Estimates for ideal, clean interfaces

formula, theory, remark, work of interfacial separation [J/m²]
P-3m1 Ag2F(10-10) on I41/amd ZrSiO4(110), estimated r2SCAN+rVV10, this method failed a lab check: work of separation, 1.2